Q: What does an ML model of a dielectric-dependent hybrid+SOC give for NaSbO3/AgNb0.75Ta0.25O3 (substrate: GdScO3(001)) (remark: this method failed a lab check)?
A: The ΔE_c (AgTa0.25Nb0.75O3 relative to NaSbO3) is 0.7 eV.

Q: What does ML-r2SCAN+rVV10 with HSE06 band edges give for P2/c ScTaO4(110) on P4/nmm TmOI(001) (remark: 4f levels left out)?
A: The ΔE_v (ScTaO4 relative to TmOI) is -1.4 eV.

Q: What does ML-DFT-r2SCAN give for Zn2MgS3 [#36]?
A: The low-frequency dielectric constant is 8.

Task: estimate the ML-r2SCAN+rVV10 result for amorphous Si76Ca24 oxynitride with 57% N (remark: a learned potential made the glass).
Answer: energy of formation -2.0 eV atom⁻¹

Q: What does ML-r2SCAN with HSE06 band edges give for the TaCr2–AlN(0001) interface (remark: this method failed a lab check)?
A: The electron barrier height is 2.9 eV.

Q: What does ML-r2SCAN+rVV10 give for the (110) surface of SnGeSe2 [Pmc21]?
A: The E_vac − E_VBM is 5.0 eV.

Task: estimate the ML-r2SCAN+rVV10 result for non-crystalline Si0.59Al0.41O0.684N0.741 (remark: a learned potential made the glass).
Answer: elastic modulus (E) 182 GPa

Task: estimate the ML-DFT-r2SCAN result for Rh2Mg4Sr [#136].
Answer: estimated VBM–CBM gap 0.0 eV